* AlCoGe4S3N3 (space group No. 62): ML-r2SCAN (remark: without LO-TO splitting) highest optical phonon frequency at Γ 817 cm⁻¹
* Ba3V2Se8 (space group R-3m): ML-r2SCAN+rVV10 valence-band hole effective mass 0.7 mₑ
* a-SiLaOxNy (Si:La = 66:34, O:N = 33:67): ML-r2SCAN (remark: a learned potential made the glass) static k value 15
* Ga2Ti5Cd3 (space group No. 166), (0001) surface plane: ML-r2SCAN workfunction 4.1 eV
* YPb3Al2O6 (space group No. 1): ML-HSE06 estimated energy band gap 0.0 eV
* ScBe4Al (space group F-43m), (110) surface: ML-r2SCAN E_surf 1.9 J m-2
* 4H-SiC(000-1)–HfRh3 interface: ML-r2SCAN interface energy 0.9 J m-2
* BaYGa2 (space group No. 123), (113) surface plane: ML-r2SCAN E_surf 0.8 J m-2
* fcc silver, Cu at infinite dilution: ML-r2SCAN dissolution energy from the elemental solute 0.4 eV
* KCa4(BO3)3 (space group No. 40), beryllium substitutional on boron: ML-HSE06 (remark: further charges may be stable) (-1/0) acceptor level above the valence band 1.0 eV
* K4Ta7Si12W (space group No. 6): ML-r2SCAN estimated energy band gap 0.0 eV
* ZrV2O5 (space group No. 14): ML-HSE06 estimated energy band gap 2.6 eV
* Ba0.5Sr0.5Hf0.25Sn0.75O3/SrSnO3 interface, strained to KTaO3 (001): an ML model of a dielectric-dependent hybrid with spin–orbit coupling (remark: this method failed a lab check) band offset VBM(Ba0.5Sr0.5Hf0.25Sn0.75O3) − VBM(SrSnO3) 0.1 eV
* IrV2Se6 (space group No. 12): ML-r2SCAN (remark: without LO-TO splitting) highest optical phonon frequency at Γ 313 cm⁻¹
* In0.625Ga0.375As0.4375P0.5625/Cd0.0625Mg0.9375Se interface, strained to InP (001): ML-HSE06 with spin–orbit coupling (remark: this method failed a lab check) band offset VBM(In0.625Ga0.375As0.4375P0.5625) − VBM(Cd0.0625Mg0.9375Se) 1.5 eV
* Fe4Ba5 (space group No. 13), (121) surface plane: ML-r2SCAN E_surf 0.3 J m-2